Surrogate-model predictions

monoclinic HfO2, substitutional Ta on the Hf sublattice beside a Se atom occupying an O site by ML-predicted HSE06 → binding energy (attraction positive) for Se_O(0) + Ta_Hf(-1) → Se_O–Ta_Hf(-1) 0.7 eV